Approximate values from a learned model (not first-principles results)

Formula & Symmetry & System & Functional & Remark & Result \\
\hline
rhombohedral Cr1 Mo1 N2 & R3m & - & ML-r2SCAN & - & compression modulus 291 GPa \\
a-Sn0.6Si0.4O2 & - & - & ML-r2SCAN+rVV10 & a learned potential made the glass & density (d) 4.70 g/cm3 \\
Mg2AlGe2P5 & I-4 & temperature: 300 & ML-r2SCAN & - & isotope-pure κ_ph at T = 300 K, averaged over directions (BTE, r2SCAN) 24.5 W/m-K \\
PCu4Ca & F-43m & P and Ca on each other's sites, charge: 0 & ML-r2SCAN & - & formation energy of a pair of neighbouring anti-site defects 2.28 eV \\
GaN(0001)–ZrB2 interface & - & - & ML-r2SCAN with HSE06 band edges & this method failed a lab check & Schottky barrier height for electrons 1.73 eV \\
orthorhombic Li1 O6 Pu1 Sr2 & Pmc21 & - & ML-HSE06 & - & predicted electronic band gap 3.29 eV \\
1L WSSe (Se side down) contacted by Ta(100) & - & - & ML-r2SCAN+rVV10 with HSE06 band edges & this method failed a lab check & Schottky barrier height for electrons 0.71 eV \\
amorphous Hf41Zr34Y25 oxide & - & - & ML-r2SCAN & a learned potential made the glass & total dielectric constant (electronic + ionic) 21.0 \\
amorphous Nb90Te10 oxide & - & - & ML-r2SCAN & a learned potential made the glass & total dielectric constant (electronic + ionic) 25.0 \\
rhombohedral Bi20 La3 Sc1 Sn12 & R-3m & (0001) face & ML-r2SCAN+rVV10 & - & work function Φ 4.38 eV \\
I41/amd Sn(110) on R-3m NiBr2(0001) & - & - & ML-r2SCAN+rVV10 & this method failed a lab check & work of separation per unit area 0.29 J/m2 \\
TaRhZn & Pnma & - & ML-r2SCAN & - & ρ(300 K) 43.1 μΩ·cm \\
amorphous silicon lanthanum zirconium oxynitride (La/(Si+La+Zr) = 0.33, Zr/(Si+La+Zr) = 0.32, N/(N+O) = 0.49) & - & - & ML-r2SCAN+rVV10 & a learned potential made the glass & density (d) 5.11 g/cm3 \\
a-Ga0.28As0.29S0.43 & - & - & ML-r2SCAN with HSE06's shift & a learned potential made the glass; this method failed a lab check & predicted Tauc gap energy E_T 1.67 eV \\
Y5Ga2Sn2 & Cmce & - & ML-r2SCAN & - & predicted electronic band gap 0.00 eV \\
C9H14N3O10S3Sm & P-1 & (-111) surface, from the bulk band edges & ML-r2SCAN+rVV10 & 4f levels left out & valence band maximum below the vacuum level 6.49 eV \\
SrMg2Bi2(10-11)/BaMg2P2(0001) interface & - & - & ML-r2SCAN+rVV10 with HSE06 band edges & - & VBM of the film relative to the substrate 1.20 eV \\
Rb7Pb4O12 & P-1 & - & ML-r2SCAN & - & G 13.5 GPa \\
interface between CuPd(110) and K-terminated cubic perovskite-structured KMgF3(001) & - & - & ML-r2SCAN+rVV10 with HSE06 band edges & - & Schottky barrier height for electrons 5.57 eV \\
orthorhombic C2 In1 Y3 & Pmmn & - & ML-r2SCAN, quasi-harmonic to first order & - & direction-averaged linear expansion coefficient α_L(300 K) computed with the r2SCAN functional 8.9 ×10⁻⁶ K⁻¹ \\
a-Al0.52La0.29Hf0.1Ti0.09O1.59 & - & - & ML-r2SCAN with HSE06's shift & a learned potential made the glass; this method failed a lab check & predicted Tauc gap energy E_T 4.69 eV \\
tetragonal Cd1 Cs1 P1 Se2 Th1 & I4/mmm & temperature: 300 & ML-r2SCAN+rVV10 & - & isotope-pure κ_ph at T = 300 K, averaged over directions (BTE, r2SCAN) 2.06 W/m-K \\
BaTa16Ru6Sb4 & Pnma & - & ML-r2SCAN+rVV10 & - & compression modulus 124 GPa \\
orthorhombic Ca3 Ir1 & Cmcm & - & ML-r2SCAN+rVV10 & - & G 18.2 GPa \\
Pd(110) on a BaHfN2(001) substrate, fit 2 & - & - & ML-r2SCAN+rVV10 with HSE06 band edges & this method failed a lab check & Schottky barrier height for electrons 1.09 eV \\
Ga2SeS & P63mc & (0001) surface & ML-r2SCAN+rVV10 & - & surface energy 0.12 J/m2 \\
monoclinic Ca2 O5 U1 & P21/c & U_Ca–Ca_U double antisite, charge: 0 & ML-r2SCAN & - & formation energy of a pair of neighbouring anti-site defects 2.29 eV \\
rhombohedral Hf1 O6 Ta3 & R-3 & - & ML-r2SCAN & - & r2SCAN electronic dielectric constant 6.37 \\
K4PbO4 & P-1 & - & ML-r2SCAN & - & effective hole mass 15.0 m_0 \\
monoclinic Ge1 O5 Rb1 V1 & P21/c & (100) face & ML-r2SCAN+rVV10 & - & valence band maximum below the vacuum level 6.66 eV \\
orthorhombic F3 Ga1 Na2 O4 Te1 & Imma & (010) face & ML-r2SCAN & - & surface energy 0.59 J/m2 \\
orthorhombic Ca1 O8 Sn1 Ti1 Tm2 & Pnma & - & ML-HSE06 & 4f levels left out & predicted electronic band gap 4.85 eV \\